Surrogate-model predictions (not simulated directly)

ML-r2SCAN+rVV10 with HSE06 band edges gives Bi2O2S(110) (Pnnm)/BaCu2O2(001) (I4_1/amd), fit 2 a hole barrier from Bi2O2S into BaCu2O2 of -0.54 eV.

ML-DFT (r2SCAN) predicts that VFe2Ni2Ge2F18 (space group R3c) has a G of 25.5 GPa.